According to ML-r²SCAN, antimony in copper at 800 K has a free energy of segregation to grain boundaries of -0.71 eV.
At the ML-r²SCAN level, Mn in Rh at 800 K shows a free energy of segregation to grain boundaries of -0.13 eV.
At the ML-r²SCAN level, thallium in platinum at 600 K shows a free energy of segregation to grain boundaries of -0.45 eV.
At the ML-r²SCAN level, ruthenium in aluminum at 700 K shows a free energy of segregation to grain boundaries of -0.48 eV.
At the ML-r²SCAN level, rhenium in platinum at 450 K shows a free energy of segregation to grain boundaries of -0.02 eV.
At the ML-r²SCAN level, Te in Cu at 550 K shows a free energy of segregation to grain boundaries of -0.95 eV.
At the ML-r²SCAN level, F in Ni at 500 K shows a free energy of segregation to grain boundaries of -1.47 eV.
At the ML-r²SCAN level, carbon in aluminum at 900 K shows a free energy of segregation to grain boundaries of -0.45 eV.